Rough figures, taken from calculations and perturbed at random.

The entry for diffusion of the Ge$_{Pt}$-V$_{Pt}$ complex in platinum records the approximate DFT (r2SCAN) vacancy formation energy as about 1.1 eV.
The vacancy formation energy that approximate DFT (r2SCAN) assigns to diffusion of the Ru$_{Mo}$-V$_{Mo}$ complex in molybdenum is about 2.75 eV.
We consider Zr migration by the vacancy mechanism in Ti (P63/mmc, hcp, on Ti's site, paired with a vacancy of Ti), for which the approximate DFT (r2SCAN) vacancy formation energy is about 1.82 eV.
The value we adopt for the approximate DFT (r2SCAN) vacancy formation energy of diffusion of the In$_{Ta}$-V$_{Ta}$ complex in elemental tantalum (Im$\bar{3}$m, #229, bcc) is 3.4 eV.
In the case of diffusion of the Ni$_{Pt}$-V$_{Pt}$ complex in platinum, the vacancy formation energy from approximate DFT (r2SCAN) is about 0.32 eV.
The table lists the approximate DFT (r2SCAN) vacancy formation energy for diffusion of the Zn$_{Al}$-V$_{Al}$ complex in aluminium as about 1.14 eV.
With exchange and correlation described by approximate DFT (r2SCAN), the vacancy formation energy for diffusion of the Sn$_{Ru}$-V$_{Ru}$ complex in elemental ruthenium is 3.25 eV.
Here the vacancy formation energy for diffusion of the Re$_{Al}$-V$_{Al}$ complex in aluminium (remark: The lowest form has the vacancy as far from the guest as the definition allows, so they may repel, and be kept together only by the definition) is given by approximate DFT (r2SCAN) as about 1.25 eV.
Within the approximate DFT (r2SCAN) approximation, the vacancy formation energy for Zr migration by the vacancy mechanism in Mo (Im-3m, bcc, on Mo's site, paired with a vacancy of Mo) takes the value about 2.89 eV.
Method: approximate DFT (r2SCAN); property: vacancy formation energy; structure: diffusion of the Mg$_{Nb}$-V$_{Nb}$ complex in columbium; value: about 2.43 eV.
Approximate DFT (r2SCAN) | diffusion of the Mo$_{Ni}$-V$_{Ni}$ complex in nickel | vacancy formation energy | about 1.28 eV
